ML estimates for materials that may not exist (not calculations):

At the ML-DD-RSH-CAM level, a Te-site vacancy (VTe) in Na3Ca3TaTe10 in P-1 (remark: further charges may be stable) shows a transition level above valence band (0/-1) of 1.1 eV. According to ML-HSE, a substitutional N impurity at the S site (NS) in Cd3S2Se in Cc (remark: further charges may be stable) has a transition level above valence band (0/-1) of 0.5 eV. At the ML-HSE level, a substitutional Li impurity at the Mg site (LiMg) in Mg4ZrN4 in P-1 (remark: further charges may be stable) shows a transition level above valence band (0/-1) of 0.6 eV. At the ML-HSE level, a substitutional C impurity at the N site (CN) in magnesium tin nitride in I-42d (remark: further charges may be stable) shows a transition level above valence band (0/-1) of 1.7 eV. At the ML-HSE level, an O-site vacancy (VO) in Cr8O21 in P-1 (remark: further charges may be stable) shows a transition level above valence band (0/-1) of 2.3 eV. At the ML-r2SCAN with HSE06 band edges level, Na on Sc's site in ScNaS2 in P21/c (remark: further charges may be stable) shows a transition level above valence band (0/-1) of 0.5 eV. According to ML-r2SCAN with HSE06 band edges, a substitutional W impurity at the Ta site (WTa) in lithium hexafluorotantalate in R-3 (remark: further charges may be stable) has a transition level above valence band (0/-1) of 7.0 eV. According to ML-HSE, a substitutional Co impurity at the Rh site (CoRh) in RhCN2 in R-3m (remark: further charges may be stable) has a transition level above valence band (0/-1) of 1.1 eV.